Approximate values from a learned model.

Q: What does ML-r²SCAN+rVV10 shifted to the HSE06 gap give for monoclinic AsGaHgS4 (space group C2/m)?
A: The theoretical maximum power conversion efficiency of a 0.5 μm thick solar cell from direct absorption is 8.5 %.

Task: estimate the ML-r²SCAN+rVV10 shifted to the HSE06 gap result for Pu2H21C16Br2N11O7 (space group P21/c).
Answer: theoretical maximum power conversion efficiency of a 0.5 μm thick solar cell from direct absorption 1.5 %

Task: estimate the ML-r²SCAN+U+rVV10 shifted to the HSE06 gap result for orthorhombic F5Hf (space group Pbcm).
Answer: theoretical maximum power conversion efficiency of a 0.5 μm thick solar cell from direct absorption 0.8 %

Q: What does ML-r²SCAN shifted to the HSE06 gap give for cubic AlIrMnTa (space group F-43m)?
A: The theoretical maximum power conversion efficiency of a 0.5 μm thick solar cell from direct absorption is 14.9 %.

Task: estimate the ML-r²SCAN shifted to the HSE06 gap result for monoclinic Ag3F6I2Sb (space group C2/m).
Answer: theoretical maximum power conversion efficiency of a 0.5 μm thick solar cell from direct absorption 2.3 %

Task: estimate the ML-r²SCAN+rVV10 shifted to the HSE06 gap result for monoclinic AgCeSTe (space group C2).
Answer: theoretical maximum power conversion efficiency of a 0.5 μm thick solar cell from direct absorption 16.9 %

Task: estimate the ML-r²SCAN shifted to the HSE06 gap with spin–orbit coupling result for LiRaPO4 (space group Pna21).
Answer: theoretical maximum power conversion efficiency of a 0.5 μm thick solar cell from direct absorption 0.0 %

Task: estimate the ML-r²SCAN shifted to the HSE06 gap result for GdSO4Cl (space group C2/m).
Answer: theoretical maximum power conversion efficiency of a 0.5 μm thick solar cell from direct absorption 0.0 %